Output of a DFT surrogate:

[ML-DFT (r2SCAN)] Nb5Cr2C7 (space group P-1), (-112) surface: WF = 3.9 eV
[ML-r²SCAN, quasi-harmonic to first order] Ti₅ZrN₂ (space group P3m1, no. 156): r2SCAN-calculated average linear thermal expansivity at room temperature = 6 ppm/°C
[ML-DFT (r2SCAN)] Ag₂Rh₃Y₂ (space group C2/m, no. 12): E_f = -0.5 eV per atom
[ML-HSE06 + SOC] In₀.₁₂₅Ga₀.₈₇₅As/AlAs heterostructure on a (110) InP substrate (remark: this method failed a lab check): valence band offset of In₀.₁₂₅Ga₀.₈₇₅As with respect to AlAs = 0.5 eV
[ML-r²SCAN+rVV10] amorphous 80.2SiO₂-15.6SnO₂-4.2Ga₂O₃ (mol%) (remark: a learned potential made the glass): ρ = 2.9 g cm⁻³
[ML-DFT (r2SCAN)] face-centered cubic Al, dilute-limit Hf incorporation: solution energy relative to the elemental solute = -1.1 eV
[an ML model of the study of adsorption in HSE06 (starting from r²SCAN's structures)] BaPdZn11 (space group R3), (0001) surface: H adsorption energy (HSE06) = -0.2 eV
[ML-r²SCANh] Ti₄BiAgCd₂O₁₂ (space group Amm2, no. 38): predicted bandgap = 3.3 eV
[ML-DFT (r2SCAN)] SnInVLi (space group Pmmm, no. 47): plasma frequency = 2.7 eV
[ML-DFT (r2SCAN)] Y₃BO₃S₃ (space group P-1, no. 2): electronic dielectric constant = 5.3
[ML-DFT (r2SCAN)] AlAs(001)/TiSi₂ interface: interfacial energy γ = 1.2 J m⁻²
[ML-HSE06 + SOC] ZnO/Al₀.₂₅Ga₀.₇₅N heterostructure on a (0001) In₀.₃₁₂₅Al₀.₆₈₇₅N substrate (remark: this method failed a lab check): conduction band offset of Al₀.₂₅Ga₀.₇₅N with respect to ZnO = 0.6 eV
[ML-HSE06+D3] BiPPb₅S₈ (space group P-3m1, no. 164): E_f = -0.4 eV per atom
[ML-r²SCAN+rVV10 with HSE06 band edges] orthorhombic ZrGe₂(021)/tetragonal ZnSnAs₂(101) contact, fit 2 (remark: this method failed a lab check): Schottky barrier Φ_n = 0.3 eV
[ML-HSE06 on a learned potential's paths] FeLi₂BSe₄ (space group P2₁, no. 4), boron vacancy hopping, ion charge: 2, path: the easiest: diffusion barrier = 1.1 eV
[ML-hybrid DFT (HSE06)] In₂ZnNa₂S₅ (space group Cm, no. 8): predicted bandgap = 2.3 eV
[ML-DFT (r2SCAN)] GaTi2SiN5 (space group P2/c): predicted bandgap = 0.7 eV
[ML-r²SCAN+rVV10] Pt₂PdS₆ (space group P-31m, no. 162): bulk modulus = 50 GPa
[ML-r²SCAN with hybrid band edges] a-Nb₀.₈Hf₀.₂O₂.₄/GaAs heterojunction (remark: a learned potential made the glass; this method failed a lab check): conduction band offset (Nb₀.₈Hf₀.₂O₂.₄ relative to GaAs) = 0.7 eV
[ML-DFT (r2SCAN)] Fe₅₃B₂₂Al₂₅ metallic glass (remark: a learned potential made the glass): formation energy = -0.1 eV per atom
[ML-r²SCAN+rVV10] AuK₃Si₄ (space group Pmmn, no. 59), neutral silicon vacancy, Si-rich conditions: energy of formation = 1.6 eV
[ML-r²SCAN+rVV10] Ag₂NiGeP₄ (space group Pmn2₁, no. 31): predicted bandgap = 0.0 eV
[ML-r²SCAN+U+rVV10] ReHgO₄ (space group Fd-3m, no. 227): modulus of rigidity = 11 GPa
[ML-DFT (r2SCAN)] MnTe(311) surface (space group Fm-3m, no. 225), from the bulk band edges: ionisation energy = 4.7 eV